Estimates, from a fitted model

# ML-estimated bandgap [eV]; ML-estimated thermal expansion coefficient [10⁻⁶/K]
Na2Sn2HgS6 = 2.6 16
WCrMnO6 = 1.8 6.3
Ag2.95SbSe3.68S0.32 = 0.9 13
Cd0.5In0.45Ga1.8Ag0.25Se4 = 2.0 9
Yb0.85Ni0.15AgS2 = 1.5 11
Rb5BiP4O12 = 4.2 25
NdCr0.95Sb0.05O3 = 3.0 9
Sb3TlTe5 = 0.33 18
In2BaGeSe6 = 2.1 11
CsI0.4Br0.6O3 = 4.5 49
Sn2MgLa6Te14 (space group P3, #143) = 0.76 14
SmFe0.1Al0.9O3 = 3.5 8
Zn0.48Pd0.0005O1.5195 = 3.3 16
AgNb3Ge2O12 = 3.2 4.5
CaZn2H8Nb2O12 = 4.0 14
Nb4MgDy2O14 = 4.1 7.7
Cd4GeSe5.96Te0.04 = 1.7 8
SrGa2Ge1.97Hf0.03O8 = 4.9 5.6
KBaCO3F = 6.3 21
SN2 = 4.2 37
Ag6PO5Cl = 2.2 18
Cs2Ga2Si0.2Ge0.8S6 = 3.3 20
SnTaKO5 = 3.9 7.5
Al6Cu4In4O19 = 2.5 7.2
TaErSr2O6 = 4.6 7.9
Ni0.99Mg0.01O = 3.8 11
BaNd2CdS5 = 2.4 14
Pr1.9Sm0.1Sn2O7 (space group Fd-3m) = 4.3 8
ZnSiSb2 = 1.2 6.6
InNaTe2O8 = 3.3 11
LiAg5O3 = 1.7 15
NdZnO3 = 3.8 12